To the reader: each result here is what a machine-learned model estimates the named functional would give, not a calculation or measurement. Some random noise has been added.

Method: surrogate HSE06; property: neutral-state binding energy; structure: the nearest-neighbour configuration of a single Ta atom replacing Al and Sc substituting for Al in AlAs (F-43m); value: 0.4 eV.
Result for an extra Ta atom between lattice sites at the interface between amorphous AlO1.29N0.14 and Si(001) (remark: an idealized interface; a learned potential made the glass), surrogate r2SCAN level, bulk-to-interface transfer energy (dopant energy at the best interface site minus that in the semiconductor): -0.1 eV.
Using surrogate HSE06, we find that the neutral-state binding energy for SiGe, ordered as zinc blende (the real alloy is random) containing the Mn_Si substitutional defect and one Na atom in an interstitial position as nearest neighbours is 1.6 eV.
The work of separation (relaxed separated slabs minus the joined interface, per unit area, with the impurity on its preferred side) that surrogate r2SCAN assigns to a layer of Ta(110) on a substrate of rock salt-type HfC(001) with 8.4 atoms/nm² of C sandwiched between them (remark: not checked against measurements) is 3.07 J/m2.
Based on surrogate r2SCAN+rVV10, the work of separation (relaxed separated slabs minus the joined interface, per unit area, with the impurity on its preferred side) for NiAl(110) on MnP-type NiSi(111) with B at an areal density of 7.0 nm^-2 trapped beneath the film (remark: this method has passed no lab check, and failed one on pairs that react) is estimated at 2.9 J/m².
Q: What is the surrogate HSE06 neutral-pair binding energy (positive when the pair is more stable than its separate neutral parts) for Cu occupying one Ga site adjacent to an interstitial Pd atom in zinc-blende GaSb? A: 1.48 eV.
In surrogate r2SCAN, the work of separation (relaxed separated slabs minus the joined interface, per unit area, with the impurity on its preferred side) associated with Au(111) bonded to SrO(001) (rock salt structure) with 0.56 ML of C in between (remark: not checked against measurements) is 0.1 J/m².
Going by surrogate r2SCAN, the segregation energy (negative when the best interface site is more stable than a site inside the semiconductor) for interstitial W at the plane of contact between RuO2 and Si(110) (remark: an idealized interface) should be -0.8 eV.
Surrogate HSE06 predicts the pair binding energy (energy of the isolated neutral defects minus that of the neutral pair) for a single Cr interstitial next to one Ca atom in place of a host Si atom in SiGe to be 2.2 eV.
Here the relaxed adhesion energy (work per area to split the interface, minimized over which surface keeps the impurity) for a layer of Rh(001) on a substrate of ScPO4(100) (zircon structure) with 4.4e14 F atoms per square centimetre sandwiched between them (remark: not checked against measurements) is given by surrogate r2SCAN as 0.82 J/m².
Applied to Pd at an interstitial site next to As on the Zr sublattice in ZrO2, surrogate HSE06 gives the neutral-pair binding energy as 1.91 eV.
The surrogate HSE06 value of the attachment energy (one extra neutral interstitial joining a neutral cluster, positive if bound) for an interstitial Co atom bound to the vacancy-dopant cluster Zn4V in Ge is about 1.23 eV.
In the surrogate HSE06 description of the 1NN complex of the Hf-on-Si substitution with a single W interstitial in ZrSiO4, the pairing energy (isolated neutral defects minus neutral pair, positive if bound) is 1.0 eV.
The predicted impurity-modified work of separation for the Ga(010)-on-W2C(111) (ζ-Fe2N structure) interface carrying 8.2 atoms of C per square nanometre (remark: not checked against measurements), using surrogate r2SCAN, is 1.4 J/m².
We consider the nearest-neighbour configuration of substitutional Sb on the As site and an interstitial vanadium atom in AlAs (F-43m), for which the surrogate HSE06 pair stabilization energy (energy saved by combining two neutral defects into a neutral complex) is 0.3 eV.
